Surrogate-model predictions

Calculations on face-centered cubic Al (111)/cubic MgPd (111) with ML-estimated r2SCAN+rVV10 yield a work of separation of 2.98 J/m2.
Calculations on Fm-3m Co2MnSi(110) on Pnma Ca3SiO(100) with ML-estimated r2SCAN+rVV10 (remark: this method failed a lab check: work of separation) yield a work of separation of 1.64 J/m2.